{"compound": "MoSe4W", "space_group": "Cmm2, No. 35", "system": "nickel at the molybdenum position", "method": "ML-r2SCAN+rVV10 with HSE06 band edges", "remark": "further charges may be stable", "(0/+) thermodynamic transition level above the valence band edge [eV]": 0.21}
{"compound": "AlCOSc", "space_group": "P63mc, No. 186", "system": "lithium at the scandium position", "method": "ML-r2SCAN with HSE06 band edges", "remark": "further charges may be stable", "(0/+) thermodynamic transition level above the valence band edge [eV]": 0.07}
{"compound": "Ag10Al4CrF27", "space_group": "C2/m, No. 12", "system": "silver-on-fluorine antisite", "method": "ML-r2SCAN with HSE06 band edges", "remark": "further charges may be stable", "(0/+) thermodynamic transition level above the valence band edge [eV]": 1.10}
{"compound": "BaMg2P2", "space_group": "P-3m1, No. 164", "system": "dysprosium at the barium position", "method": "ML-HSE06", "remark": "further charges may be stable; 4f levels left out", "(0/+) thermodynamic transition level above the valence band edge [eV]": 1.77}
{"compound": "CdInPSe", "space_group": "R3m", "system": "P vacancy", "method": "ML-DD-RSH-CAM", "remark": "further charges may be stable", "(0/+) thermodynamic transition level above the valence band edge [eV]": 1.21}
{"compound": "Be2Cd2Se3Te", "space_group": "C2, No. 5", "system": "fluorine at the selenium position", "method": "ML-r2SCAN+rVV10 with HSE06 band edges", "remark": "further charges may be stable", "(0/+) thermodynamic transition level above the valence band edge [eV]": 1.72}
{"compound": "C6H5BrN2", "space_group": "P21/c, No. 14", "system": "nitrogen vacancy", "method": "ML-HSE06", "remark": "further charges may be stable", "(0/+) thermodynamic transition level above the valence band edge [eV]": 0.56}
{"compound": "AgIn5S8", "space_group": "F-43m, No. 216", "system": "strontium at the silver position", "method": "ML-r2SCAN with HSE06 band edges", "remark": "further charges may be stable", "(0/+) thermodynamic transition level above the valence band edge [eV]": 0.90}
{"compound": "Mg3Sb2", "space_group": "P-3m1", "system": "Al on Mg's site", "method": "ML-HSE06", "remark": "further charges may be stable", "(0/+) thermodynamic transition level above the valence band edge [eV]": 0.61}
{"compound": "GaIn3N4", "space_group": "Cm, No. 8", "system": "hydrogen interstitial", "method": "ML-DD-RSH-CAM", "remark": "further charges may be stable", "(0/+) thermodynamic transition level above the valence band edge [eV]": 1.01}
{"compound": "BaCa2BiAs", "space_group": "P4mm", "system": "As vacancy", "method": "ML-HSE06", "remark": "further charges may be stable", "(0/+) thermodynamic transition level above the valence band edge [eV]": 1.64}
{"compound": "Cu2GeSrTe4", "space_group": "P3121, No. 152", "system": "chromium at the copper position", "method": "ML-HSE06", "remark": "further charges may be stable", "(0/+) thermodynamic transition level above the valence band edge [eV]": 0.35}
{"compound": "La2O2S (lanthanum oxysulfide)", "space_group": "P63/mmc, No. 194", "system": "oxygen vacancy", "method": "ML-HSE06", "remark": "further charges may be stable", "(0/+) thermodynamic transition level above the valence band edge [eV]": 3.18}
{"compound": "Ga14Mg3O24", "space_group": "P-1, No. 2", "system": "oxygen vacancy", "method": "ML-HSE06", "remark": "further charges may be stable", "(0/+) thermodynamic transition level above the valence band edge [eV]": 3.04}
{"compound": "Li2BeF4 (FLiBe)", "space_group": "Fd-3m, No. 227", "system": "sulfur at the fluorine position", "method": "ML-HSE06", "remark": "further charges may be stable", "(0/+) thermodynamic transition level above the valence band edge [eV]": 3.84}
{"compound": "DyGaO5Sr2", "space_group": "Imma, No. 74", "system": "scandium at the gallium position", "method": "ML-r2SCAN with HSE06 band edges", "remark": "further charges may be stable; 4f levels left out", "(0/+) thermodynamic transition level above the valence band edge [eV]": 0.41}
{"compound": "LaAlO3 (lanthanum aluminate)", "space_group": "R-3c, No. 167", "system": "titanium at the aluminum position", "method": "ML-PBE0", "remark": "further charges may be stable", "(0/+) thermodynamic transition level above the valence band edge [eV]": 3.93}
{"compound": "Ca2MoN4Zn", "space_group": "Pmn21, No. 31", "system": "native nitrogen interstitial", "method": "ML-r2SCAN with HSE06 band edges", "remark": "further charges may be stable", "(0/+) thermodynamic transition level above the valence band edge [eV]": 1.08}
{"compound": "rock-salt potassium hydride", "system": "barium at the potassium position", "method": "ML-r2SCAN with HSE06 band edges", "remark": "further charges may be stable", "(0/+) thermodynamic transition level above the valence band edge [eV]": 4.13}
{"compound": "Ca3Al2Si3O12", "space_group": "Ia-3d", "system": "B on Si's site", "method": "ML-HSE06", "remark": "further charges may be stable", "(0/+) thermodynamic transition level above the valence band edge [eV]": 1.17}
{"compound": "TbSF", "space_group": "P4/nmm", "system": "V on Tb's site", "method": "ML-HSE06", "remark": "further charges may be stable; 4f levels left out", "(0/+) thermodynamic transition level above the valence band edge [eV]": 0.17}
{"compound": "Ag2CdS4Sn", "space_group": "I-4, No. 82", "system": "tin-on-cadmium antisite", "method": "ML-HSE06", "remark": "further charges may be stable", "(0/+) thermodynamic transition level above the valence band edge [eV]": 1.01}
{"compound": "Ca3CdSe4", "space_group": "P-43m, No. 215", "system": "native selenium interstitial", "method": "ML-HSE06", "remark": "further charges may be stable", "(0/+) thermodynamic transition level above the valence band edge [eV]": 0.50}
{"compound": "mullite-type Al4Bi2O9", "system": "silicon at the aluminum position", "method": "ML-r2SCAN with HSE06 band edges", "remark": "further charges may be stable", "(0/+) thermodynamic transition level above the valence band edge [eV]": 3.68}
{"compound": "Ca2PtSnO6", "space_group": "P21/c", "system": "interstitial H", "method": "ML-HSE06", "remark": "further charges may be stable", "(0/+) thermodynamic transition level above the valence band edge [eV]": 2.15}
{"compound": "Br3O6S2SeTl3", "space_group": "P-1, No. 2", "system": "native oxygen interstitial", "method": "ML-HSE06", "remark": "further charges may be stable", "(0/+) thermodynamic transition level above the valence band edge [eV]": 0.61}
{"compound": "CrO6Sr2Ta", "space_group": "I4/m, No. 87", "system": "chromium-on-strontium antisite", "method": "ML-HSE06", "remark": "further charges may be stable", "(0/+) thermodynamic transition level above the valence band edge [eV]": 1.82}
{"compound": "BSb (boron antimonide)", "space_group": "F-43m, No. 216", "system": "native boron interstitial", "method": "ML-r2SCAN with HSE06 band edges", "remark": "further charges may be stable", "(0/+) thermodynamic transition level above the valence band edge [eV]": 0.41}
{"compound": "Li3NaO4Sn", "space_group": "I41/a, No. 88", "system": "oxygen vacancy", "method": "ML-r2SCAN with HSE06 band edges", "remark": "further charges may be stable", "(0/+) thermodynamic transition level above the valence band edge [eV]": 2.26}
{"compound": "BeO (beryllium oxide)", "space_group": "P63mc, No. 186", "system": "vanadium at the beryllium position", "method": "ML-r2SCAN with HSE06 band edges", "remark": "further charges may be stable", "(0/+) thermodynamic transition level above the valence band edge [eV]": 5.42}
{"compound": "Li4Nb3O12Ta", "space_group": "R3, No. 146", "system": "tungsten at the niobium position", "method": "ML-HSE06", "remark": "further charges may be stable", "(0/+) thermodynamic transition level above the valence band edge [eV]": 4.23}
{"compound": "orthorhombic magnesium tin nitride", "system": "phosphorus at the tin position", "method": "ML-r2SCAN with HSE06 band edges", "remark": "further charges may be stable", "(0/+) thermodynamic transition level above the valence band edge [eV]": 2.28}